Estimates for ideal, clean interfaces

crystal & functional & separation work [J m-2] \\
\hline
Fm-3m Au(100) on P213 RhSi(100) & ML-predicted r2SCAN+rVV10 & 2.5 \\
ZrH₂(101)/Co₂MnGe(110) & ML-predicted r2SCAN+rVV10 & 2.77 \\